Within ML-HSE06, the (001) surface plane of NbBeLiO₄ in No. 95 (from the bulk band edges) is found to have an ionization potential (IP) of 8.2 eV.

The (102) surface of MoO3 in P21/c (from the bulk band edges) was studied in ML-HSE06, where its ionization potential (IP) equals 9.2 eV.

The (210) surface of CaZnO2 in Pna21 (from the bulk band edges) was studied in ML-r²SCAN, where its ionization potential (IP) equals 4.8 eV.

Within ML-HSE06, the (111) surface of KBaP in F-43m (from the bulk band edges) is found to have an ionization potential (IP) of 2.4 eV.

Within ML-r²SCAN, the (001) surface of Sr3CaPu2N6 in C2/m (from the bulk band edges) is found to have an ionization potential (IP) of 2.1 eV.

The (11-3) surface plane of LaSiP₃ in No. 14 (from the bulk band edges) was studied in ML-r²SCAN, where its ionization potential (IP) equals 4.7 eV.

Within ML-HSE06, the (001) surface of YOCl in P4/nmm (from the bulk band edges) is found to have an ionization potential (IP) of 8.4 eV.

The (113) surface of ScRuNOF6 in Aea2 (from the bulk band edges) was studied in ML-r²SCAN, where its ionization potential (IP) equals 7.7 eV.

Within ML-HSE06, the (132) surface plane of ZnSrBaO₃ in No. 63 (from the bulk band edges) is found to have an ionization potential (IP) of 4.7 eV.

Within ML-HSE06, the (102) surface plane of Cs₂PoCl₄ in No. 123 (from the bulk band edges) is found to have an ionization potential (IP) of 5.8 eV.

Within ML-r2SCAN+U+rVV10, the (010) surface plane of Sn₃MnCsO₈ in No. 1 (from the bulk band edges) is found to have an ionization potential (IP) of 4.8 eV.

The (001) surface plane of Mn₂BaSi₂O₇ in No. 15 (from the bulk band edges) was studied in ML-r2SCAN+U, where its ionization potential (IP) equals 4.9 eV.

The (11-1) surface plane of HfMgY₂O₆ in No. 14 (from the bulk band edges) was studied in ML-HSE06, where its ionization potential (IP) equals 7.0 eV.

The (110) surface of SnTa2O6 in C2/m (from the bulk band edges) was studied in ML-HSE06, where its ionization potential (IP) equals 6.4 eV.

Within ML-r²SCAN, the (100) surface plane of BiSr₄SbO in No. 107 (from the bulk band edges) is found to have an ionization potential (IP) of 3.4 eV.

Within ML-r²SCAN, the (110) surface plane of Ga₅Ta₇Lu₃YO₃₁ in No. 230 (from the bulk band edges) is found to have an ionization potential (IP) of 7.5 eV.

Within ML-r²SCAN, the (101) surface plane of Ag₂SrO₄ in No. 88 (from the bulk band edges) is found to have an ionization potential (IP) of 5.0 eV.

The (010) surface of K18Cd3As6SeO2 in Pm (from the bulk band edges) was studied in ML-HSE06, where its ionization potential (IP) equals 2.3 eV.

The (10-2) surface plane of YBiS₃ in No. 11 (from the bulk band edges) was studied in ML-HSE06, where its ionization potential (IP) equals 6.3 eV.

Within ML-HSE06, the (112) surface plane of copper antimony disulfide (CuSbS₂) in No. 115 (from the bulk band edges) is found to have an ionization potential (IP) of 5.3 eV.

Within ML-HSE06, the (100) surface plane of potassium calcium chloride (KCaCl₃) in No. 62 (from the bulk band edges) is found to have an ionization potential (IP) of 8.7 eV.

Within ML-HSE06, the (11-20) surface plane of BiAl₄Sb₃ in No. 160 (from the bulk band edges) is found to have an ionization potential (IP) of 4.9 eV.

Within ML-HSE06, the (01-1) surface of PtSi3P2 in P1 (from the bulk band edges) is found to have an ionization potential (IP) of 5.4 eV.

The (100) surface plane of Mo₂ErTlO₈ in No. 126 (from the bulk band edges) was studied in ML-r²SCAN (remark: 4f levels left out), where its ionization potential (IP) equals 7.9 eV.